Formula, Space group, System, Method, Remark, Result
Au(111)/single-layer arsenene, -, -, ML-r2SCAN+rVV10, -, unrelaxed work of adhesion 0.8 J/m²
Li2HgAl, "P4/mmm, no. 123", (102) face, ML-r2SCAN+rVV10, -, surface energy 0.8 J/m²
Hf2MnNiRu2Al3, Pmmm, -, ML-DFT (r2SCAN), -, shear modulus 88 GPa
Ba12Ca3Ag4S17, I4/mmm, -, ML-hybrid DFT (HSE06), -, optical dielectric constant 4.9
V5B6, "I41/amd, no. 141", (100) face, ML-DFT (r2SCAN), -, surface energy 3.7 J/m²
"film of tetragonal KAlF4(001) on hexagonal AlN(11-20), fit 3", -, -, ML-r2SCAN+rVV10 with HSE06 band edges, -, barrier height for holes going from KAlF4 to AlN -1.5 eV
amorphous Sr0.4Si0.39Sc0.21O1.495, -, -, ML-DFT (r2SCAN), a learned potential made the glass, E_form -3.3 eV per atom
Pr3Ta5Si3GeBiRu20, P3m1, -, ML-DFT (r2SCAN), 4f levels left out, predicted bandgap 0.0 eV
TbOAt, "R-3m, no. 166", -, "ML-r2SCAN, averaged at 300 K, over all directions", -, average effective mass of holes 0.7 m₀
CaFe2Si2, "I4/mmm, no. 139", "neutral Fe vacancy defect, in the iron-rich limit", ML-DFT (r2SCAN), -, formation energy E_f 1.5 eV
GaTi on amorphous SiO2, -, -, ML-DFT (r2SCAN), a learned potential made the glass, unrelaxed W_sep 0.8 J/m²
BaAu2O4, "I41/a, no. 88", interstitial Si, "an ML model of the study of a defect (r2SCAN, against HSE06's band edges)", further charges may be stable, defect formation energy at mid-gap under the most favorable growth conditions 5.9 eV
K2MnSiO4, "Pc, no. 7", -, ML-r2SCAN+U and HSE06, -, static relative permittivity 7
Dy2Se3, "Fddd, no. 70", -, ML-DFT (r2SCAN), -, electronic part of the relative permittivity at the r²SCAN level 6.5
amorphous Hf0.41Si0.37Al0.22OxNy (N/(N+O) = 0.31), -, -, ML-r2SCAN with HSE06's shift, a learned potential made the glass; this method failed a lab check, predicted Tauc gap 4.3 eV
amorphous Al54Si46 oxynitride with 17% N, -, -, ML-DFT (r2SCAN), a learned potential made the glass, E_form -2.7 eV per atom